formula	method	n-type Schottky barrier height [eV]
Be(0001) on a CaF2(110) (fluorite type) substrate	ML-r2SCAN+rVV10 with HSE06 band edges	4.43